Compound	Method	Remark	Result
a-Te$_{79}$Se$_{11}$Sb$_{10}$	ML-r²SCAN+D3	a learned potential made the glass	estimated E$_{g}$ (without band tails) 0.85 eV
amorphous Si45Mg26Y18Pt11 oxide	ML-r2SCAN meta-GGA	a learned potential made the glass	estimated electronic band gap taking tail states into account 3.72 eV
amorphous As89Sr11 oxynitride with 17% N	ML-r2SCAN meta-GGA	a learned potential made the glass	estimated electronic band gap taking tail states into account 2.65 eV
a-Y$_{2}$O$_{3}$-SiO$_{2}$ (33.3 mol% Y$_{2}$O$_{3}$, balance SiO$_{2}$)	ML-r2SCAN meta-GGA	a learned potential made the glass	estimated electronic band gap taking tail states into account 4.63 eV
a-Mg$_{0.48}$La$_{0.28}$Si$_{0.24}$O$_{x}$N$_{y}$ (N/(N+O) = 0.4)	ML-HSE06 hybrid DFT	a learned potential made the glass	estimated electronic band gap taking tail states into account 3.40 eV
amorphous Si23Ga21Se56	ML-r²SCAN+D3	a learned potential made the glass	estimated E$_{g}$ (without band tails) 2.03 eV
a-Se$_{56}$S$_{27}$Ge$_{17}$	ML-HSE06 hybrid DFT	a learned potential made the glass	estimated E$_{g}$ (without band tails) 2.59 eV
amorphous Al$_{2}$O$_{3}$/TiO$_{2}$-doped SiO$_{2}$ (14.9 mol% Al$_{2}$O$_{3}$ and 6.9 mol% TiO$_{2}$)	ML-r2SCAN meta-GGA	a learned potential made the glass	estimated electronic band gap taking tail states into account 3.38 eV
a-SiO$_{2}$-Y$_{2}$O$_{3}$-SrO (28.2 mol% SrO and 17.6 mol% Y$_{2}$O$_{3}$, balance SiO$_{2}$)	ML-HSE06 hybrid DFT	a learned potential made the glass	estimated electronic band gap taking tail states into account 5.48 eV
a-Se$_{59}$Te$_{26}$Ge$_{15}$	ML-HSE06 hybrid DFT	a learned potential made the glass	estimated E$_{g}$ (without band tails) 1.84 eV
amorphous As86Y10Ti4 oxynitride with 38% N	ML-HSE06 hybrid DFT	a learned potential made the glass	estimated electronic band gap taking tail states into account 3.11 eV
a-Ta$_{2}$O$_{5}$-SiO$_{2}$-Sc$_{2}$O$_{3}$ (40 mol% SiO$_{2}$ and 20 mol% Sc$_{2}$O$_{3}$, balance Ta$_{2}$O$_{5}$)	ML-HSE06 hybrid DFT	a learned potential made the glass	estimated electronic band gap taking tail states into account 4.95 eV
a-Al$_{0.45}$Si$_{0.42}$La$_{0.13}$O$_{x}$N$_{y}$ (N/(N+O) = 0.08)	ML-r2SCAN meta-GGA	a learned potential made the glass	estimated electronic band gap taking tail states into account 3.68 eV
a-Al$_{2}$O$_{3}$-SiO$_{2}$-MgO-TiO$_{2}$ (30.8 mol% SiO$_{2}$, 25.2 mol% MgO and 4.2 mol% TiO$_{2}$, balance Al$_{2}$O$_{3}$)	ML-HSE06 hybrid DFT	a learned potential made the glass	estimated electronic band gap taking tail states into account 4.83 eV
amorphous Ge50Ga11S39	ML-HSE06 hybrid DFT	a learned potential made the glass	estimated E$_{g}$ (without band tails) 1.81 eV
amorphous Si44Y41As15 oxide	ML-HSE06 hybrid DFT	a learned potential made the glass	estimated electronic band gap taking tail states into account 5.41 eV
a-As$_{52}$Sb$_{48}$	ML-HSE06 hybrid DFT	a learned potential made the glass	estimated E$_{g}$ (without band tails) 1.34 eV
a-Si$_{0.87}$Al$_{0.13}$O$_{x}$N$_{y}$ (N/(N+O) = 0.3)	ML-HSE06 hybrid DFT	a learned potential made the glass	estimated electronic band gap taking tail states into account 4.86 eV
amorphous MgO/Y$_{2}$O$_{3}$-doped SiO$_{2}$ (6.2 mol% MgO and 3.6 mol% Y$_{2}$O$_{3}$)	ML-HSE06 hybrid DFT	a learned potential made the glass	estimated electronic band gap taking tail states into account 5.98 eV
a-V$_{55}$Si$_{45}$	ML-HSE06 hybrid DFT	a learned potential made the glass	estimated E$_{g}$ (without band tails) 3.01 eV
a-S$_{41}$Se$_{34}$Ge$_{15}$As$_{10}$	ML-r²SCAN+D3	a learned potential made the glass	estimated E$_{g}$ (without band tails) 2.06 eV
a-Si$_{0.55}$Al$_{0.45}$O$_{x}$N$_{y}$ (N/(N+O) = 0.4)	ML-HSE06 hybrid DFT	a learned potential made the glass	estimated electronic band gap taking tail states into account 4.38 eV
a-Sb$_{81}$Ge$_{10}$As$_{9}$	ML-HSE06 hybrid DFT	a learned potential made the glass	estimated E$_{g}$ (without band tails) 1.27 eV
a-As$_{38}$Se$_{34}$Ge$_{28}$	ML-r²SCAN+D3	a learned potential made the glass	estimated E$_{g}$ (without band tails) 1.40 eV
amorphous Ta61Y22Si17 oxide	ML-HSE06 hybrid DFT	a learned potential made the glass	estimated electronic band gap taking tail states into account 4.85 eV
amorphous Sb20As20Ge18S19Te23	ML-HSE06 hybrid DFT	a learned potential made the glass	estimated E$_{g}$ (without band tails) 1.50 eV
amorphous As36Sb15Si7Te39Se3	ML-r²SCAN+D3	a learned potential made the glass	estimated E$_{g}$ (without band tails) 1.13 eV
a-Si$_{0.96}$Mg$_{0.04}$O$_{x}$N$_{y}$ (N/(N+O) = 0.12)	ML-HSE06 hybrid DFT	a learned potential made the glass	estimated electronic band gap taking tail states into account 5.13 eV
amorphous Se85Y15 oxide	ML-HSE06 hybrid DFT	a learned potential made the glass	estimated electronic band gap taking tail states into account 4.37 eV
a-As$_{46}$Te$_{38}$Ga$_{16}$	ML-HSE06 hybrid DFT	a learned potential made the glass	estimated E$_{g}$ (without band tails) 1.48 eV
a-SiO$_{2}$-Al$_{2}$O$_{3}$-Y$_{2}$O$_{3}$ (19.6 mol% Al$_{2}$O$_{3}$ and 11.1 mol% Y$_{2}$O$_{3}$, balance SiO$_{2}$)	ML-r2SCAN meta-GGA	a learned potential made the glass	estimated electronic band gap taking tail states into account 4.63 eV
a-Si$_{0.82}$Y$_{0.18}$O$_{x}$N$_{y}$ (N/(N+O) = 0.35)	ML-HSE06 hybrid DFT	a learned potential made the glass	estimated electronic band gap taking tail states into account 4.54 eV